Estimates, from a fitted model

# ML-estimated band gap energy [electron-volts]; ML-estimated mean atomic volume [Å³ per atom]; ML-estimated thermal conductivity [W m⁻¹ K⁻¹]; ML-estimated Young's modulus [GPa]
CsEuTe2, 1.2, 41, 1.1, 29.3
InAg1.75As5.75Se10.9S0.1, 1.4, 25, 0.70, 35.2
In0.25Al0.75Sb, 1.4, 30, 9, 69
SrZn0.2Cu1.8O3, 1.1, 13.2, 3.3, 119
GdHS, 2.5, 16.0, 3.7, 142
K1.2Rb0.8Cr4O13, 1.9, 16.0, 1.7, 26.2
GdAl(SbO4)2, 3.9, 11.9, 5.8, 209
Sr0.99Ba0.01PtAs2O6, 2.4, 14.9, 2.3, 66
Si0.18Ge0.82, 0.9, 22, 21, 127
Cs3HoTb2Te6, 2.1, 39, 0.9, 40.6
KLa2InSe5, 2.1, 29, 0.9, 52
Ca0.09SeSn0.91, 0.8, 27, 0.78, 48.5
NiLu4Se7, 1.0, 24, 1.7, 76
Tl0.6Ag2.4PS4, 2.3, 22, 0.23, 33.7
CdAg2SiO4 (space group Pmn2_1), 2.4, 13.8, 1.3, 51
AgGa0.6La0.4S2, 2.1, 22, 0.47, 57
GeS0.4O0.6, 1.9, 18.1, 2.2, 58
CsSnCl0.17Br2.83, 1.9, 38, 0.45, 22.2
Ba10TiB3Sb3Se12, 1.4, 31, 0.72, 47.8
Gd0.93Eu0.07H3O3, 5.6, 9.0, 2.8, 81
GaS3, 2.5, 23, 3.1, 38.6
Lu0.66Tb0.34VO4, 3.6, 13.2, 6.4, 141
K2Ca3As2S5Se2, 2.3, 26, 1.0, 40.5
RuI2.92Br0.08, 0.9, 34, 0.8, 24.4
Gd(SbTe2)2, 0.35, 32, 0.9, 51
GaPSeO3 (space group P1), 4.7, 17.0, 2.8, 48.0
Na0.06K0.94AsS2, 2.3, 27, 1.1, 21.3
Al0.45Hg0.55Sb0.62Te0.38, 0.8, 30, 1.2, 55
V4GaSe6.8S1.2, 0.20, 19.4, 2.0, 97
Fe(OCS)2, 2.8, 16.5, 3.3, 36.1
Eu2Mn0.9Zn0.1Ge2S6O, 2.4, 23, 1.4, 56
Cd2S3Zn, 2.7, 23, 5.6, 59